These calculated values have been blurred a little, so none is exact.

Note on a (10-13) grain boundary in Ru with C in hole 1 and O in hole 2: E_seg per defect with approximate r²SCAN is -1.00 eV.
Going by approximate r²SCAN (VASP, on a learned potential's structure, cutoff ev: 450, mesh ang: 32, semicore: True), the E_seg per defect for a Σ7(0001) Ru twist boundary co-doped with O (interstitial site 1) and S (spacious substitutional site) should be -2.04 eV.
For a Σ11(332) grain boundary in Mo, second form, with S in hole 1, the E_seg per defect at the approximate r²SCAN (Ansatz, on a learned potential's structure, coarse mesh) level of theory is about -3.20 eV.
Within the approximate r²SCAN approximation, the E_seg per defect for the Ir Σ3(111) GB with interstitial H at site 1 takes the value about -0.65 eV.
In this work, the E_seg per defect for the Cu Σ3(111) GB with interstitial B at site 1 at the approximate r²SCAN (Ansatz, relaxing) level is about -0.52 eV.
Within the approximate r²SCAN approximation, the E_seg per defect for the ruthenium (10-13) grain boundary containing interstitial carbon (site 1) and interstitial oxygen (site 2) takes the value about -0.82 eV.
As for the Mo Σ5(310) GB with C and O interstitials at sites 1 and 2, respectively, and C substituting for Mo at the small-volume site, the E_seg per defect with approximate r²SCAN (Ansatz, on a learned potential's structure, mesh ang: 32) comes out at about -1.67 eV.
With exchange and correlation described by approximate r²SCAN, the E_seg per defect for a Σ11(113) Ir grain boundary with H segregated to interstitial site 1 is about -0.6 eV.
Estimated E_seg per defect for Ir Σ7(123) GB + P_i (site 2) + N_i (site 3) (approximate LDA (VASP, on a learned potential's structure, mesh ang: 32)): about -1.65 eV.
